However they are worded, all statements below give machine-learned estimates of the named method's results, not calculations or measurements. Some random noise has been added.

For a single sulfur atom replacing Si located at the SiGe(110)/TaC (rock salt) boundary (remark: an idealized interface), the best-site segregation energy (interface minus semiconductor interior) at the surrogate r²SCAN level of theory is about -2.8 eV.
For an extra chlorine atom between lattice sites at the interface of Hf₅Ge₃ on SiGe(001) (remark: an idealized interface), the interface segregation energy (lowest-energy interface site minus semiconductor bulk site) expected from surrogate r²SCAN is about -2.2 eV.
With surrogate r²SCAN, the bulk-to-interface transfer energy (dopant energy at the best interface site minus that in the semiconductor) for interstitial gold in the interfacial region of a-Y₀.₈Sr₀.₂O₁.₄/Si(001) (remark: an idealized interface; a learned potential made the glass) is -1.5 eV.
Entry for a single iron interstitial at the interface of SiGe(001) with an overlayer of Eu (remark: an idealized interface): surrogate r²SCAN minimum segregation energy (interface minus semiconductor interior, at the most favourable site) = about -2.82 eV.
Within the surrogate r²SCAN approximation, the best-site segregation energy for the tellurium-on-Si substitution at an interface site in the ErSi/Si(110) stack (remark: an idealized interface) takes the value -2.0 eV.
Using surrogate r²SCAN, we find that the interface segregation energy for the C_i defect at the boundary between Si(110) and a film of Ni₂Ge (remark: an idealized interface) is -1.7 eV.
For the Al_Si substitutional defect at the plane of contact between Zr₃Ga₂ (relaxed from COD 1522710) and Si(001) (remark: an idealized interface), the segregation energy per atom (most stable interface position minus a position inside the semiconductor) expected from surrogate r²SCAN is -1.05 eV.
